# Predictions of a model fitted to DFT for real and hypothetical materials

We ran ML-r²SCAN+rVV10 on Ba2MgBiAs (Cmc21) (at 300 K) and found that its lattice thermal conductivity κl in the absence of isotopic disorder is 1.74 W/m·K. When a neutral scandium vacancy (VSc) in Mg2Sc2PdPt (C2/m) (Sc-rich limit) is calculated with ML-r2SCAN meta-GGA, the formation energy is 1.97 eV. When Hf2Ni2Ir (P4/mbm) is calculated with ML-r2SCAN meta-GGA, the plasma energy ħω_p is 4.04 eV. We ran ML-HSE06 hybrid DFT on a carbon substitutional on antimony (CSb) in BaBiSbO6 (P-31c) (remark: further charges may be stable) and found that its (0/-) level relative to the valence band maximum is 1.87 eV. We ran ML-HSE06 hybrid DFT on RbKMg2Bi2 (P4mm) and found that its high-frequency dielectric constant is 8.2. We ran ML-r²SCAN with hybrid band edges on amorphous In0.8Mg0.2O1.4 on GaN (remark: a learned potential made the glass; this method failed a lab check) and found that its electron injection barrier is -1.44 eV. We ran ML-r²SCAN with HSE06 band edges on an arsenic vacancy (VAs) in ZnAlAsSe (Pmm2) (at the defect's most favorable μ limit) (remark: further charges may be stable) and found that its formation energy (EF = Eg/2) is 3.07 eV. We ran ML-r2SCAN meta-GGA on (Mo,B)Ox-inserted amorphous SiO2/HfO2 (inserted cations: 75% Mo, 25% B) (remark: a learned potential made the glass; this method failed a lab check; the HfO2 is largely crystalline) and found that its threshold-voltage change (ΔVTH) is -0.229 V. When Sb4Te3S4 (C2/m) is calculated with ML-r²SCAN and r²SCAN+rVV10, the high-frequency dielectric constant is 18.4. When VSb2 in contact with BAs (001) is calculated with ML-r2SCAN meta-GGA, the interface energy per unit area is 0.91 J m⁻². When Ni2Ga3 in contact with Ge (110) is calculated with ML-r2SCAN meta-GGA, the interface energy per unit area is 0.99 J m⁻². We ran ML-HSE06 with spin-orbit coupling where it matters, averaged at 300 K, over all directions on CaSn2Te3 (I4/mmm) (carriers: holes) and found that its average hole effective mass (HSE06) is 0.120 mₑ. When a (11-20) slab of YBiThTe2 (R3m) is calculated with ML-r²SCAN+U+rVV10, the valence band maximum below the vacuum level is 4.47 eV. We ran ML-r2SCAN meta-GGA on KSc2CuPb3S7 (P2_1) and found that its high-frequency dielectric constant is 8.4. When NaMg3Zn2In4GaSe13 (Pmna) is calculated with ML-r²SCAN+rVV10, the formation enthalpy is -0.94 eV atom⁻¹. We ran ML-r2SCAN meta-GGA on a (010) slab of ZnZrO3 (C2/c) and found that its valence band maximum below the vacuum level is 6.78 eV.